Values estimated by a neural network for real and hypothetical materials (not calculations)

Compound & Symmetry & System & Method & Remark & Result \\
\hline
BaS3 & P-421m, No. 113 & P-on-S substitution (PS) & ML-HSE06 & further charges may be stable & (-1/0) thermodynamic transition level above the valence band edge 1.11 eV \\
CaLaTi3Pb2O10 & Imm2, No. 44 & - & ML-r²SCAN & - & shear modulus G 59 GPa \\